These calculated values have been blurred a little, so none is exact.

For vacancy-mediated vanadium diffusion on the Nb sublattice in Nb, the solute-vacancy binding energy (positive = attractive) expected from approximate r²SCAN is about 0.12 eV.
The approximate r2SCAN+rVV10 with HSE06 band edges data give the p-SBH for cubic aluminum phosphide (111)A covered by hexagonal titanium(0001) (remark: this method failed a lab check: a barrier's change between two metals on one substrate) as 1.9 eV.
For the valence band offset E$_v$(SnS) − E$_v$(YOI) of YOI on SnS (remark: this method failed a lab check: barrier for holes), approximate r2SCAN+rVV10 with HSE06 band edges yields about 1.75 eV.
We consider the tetragonal AlInP$_2$(100) [zincblende (110)]/tetragonal Ba$_2$ZrO$_4$(001) heterointerface, for which the approximate r2SCAN+rVV10 with HSE06 band edges valence band offset E$_v$(AlInP$_2$) − E$_v$(Ba$_2$ZrO$_4$) is 1.4 eV.
Next is the Bi$_{Si}$–Te$_{Si}$ pair in Si, where approximate r²SCAN puts the minimum energy found with respect to the nearest pair for charge +3 and defect–defect distance 3.85 Å at -0.1 eV.
Question: For In replacing Si in atomic layer 3 of the interface between amorphous Ti$_{0.50}$(Si,Ge)0.50 and Si$_{0.5}$Ge$_{0.5}$ (site 1, coordinated to 2 Ge and 2 Si, wide sample 1), what is the shift in the Schottky barrier for electrons in approximate r2SCAN (VASP, relaxed)? Answer: about 0.2 eV.
In this work, the E$_b$ (neutral pair from neutral constituents, energy cost of separating the pair) for the Ti$_{Zr}$–Y$_{Zr}$ pair in monoclinic O$_2$Zr at the approximate HSE level is 0.3 eV.
Note that the approximate r²SCAN dopant energy on the Al sublattice deep inside Al$_{0.25}$Ga$_{0.75}$As, relative to the primary interface site for the In-for-Al or In-for-Ga substitution at the heterointerface of Al$_{0.25}$Ga$_{0.75}$As on (001)-oriented GaAs (1.56×10¹⁴ cm⁻²) is about 0.04 eV.
For the W$_{In}$–Zr$_{In}$ pair in bixbyite In$_2$O$_3$, the approximate HSE E$_b$ (neutral pair from neutral constituents, energy cost of separating the pair) is 0.0 eV.
The short answer is that the approximate r²SCAN (0 0 1) in-plane migration barrier for diffusion of the Ru$_{Ta}$-V$_{Ta}$ complex in WC-type NTa (P$\bar{6}$m2) (remark: 2 of the search's elastic bands or relaxations gave no result, which could hide a lower path) is about 3.5 eV.
The approximate r²SCAN number for the upper bound to the energy barrier for migration in three dimensions of Pd$_{i}$ diffusion in β-Ga$_2$O$_3$ (C2/m, neutral) is about 2.36 eV.
The approximate r2SCAN+rVV10 with HSE06 band edges prediction for the valence band offset E$_v$(PtS$_2$) − E$_v$(WTe$_2$) of a tungsten ditelluride/platinum disulfide heterobilayer (remark: this method failed a lab check: barrier for holes) is -1.62 eV.
Our approximate r2SCAN+rVV10 with HSE06 band edges estimate of the valence band offset E$_v$(ZrNI) − E$_v$(PtSeS) for a PtSeS/zirconium nitride iodide heterobilayer (remark: this method failed a lab check: barrier for holes) is about 1.04 eV.
Turning to the As$_{Si}$–V$_{O}$ pair in alpha-quartz O$_2$Si (P3$_2$21) (remark: the host may rearrange around As_Si–v_O(+2); As_Si–v_O(+2) may not be converged; the host may rearrange around As_Si–v_O(+1)), the approximate PBE0 (2+/+) charge transition level above the VBM amounts to 0.25 eV.
With approximate HSE, the E$_b$ (neutral pair from neutral constituents, energy cost of separating the pair) for the Ga$_{Ge}$–O$_{i}$ pair in Ge is 0.7 eV.
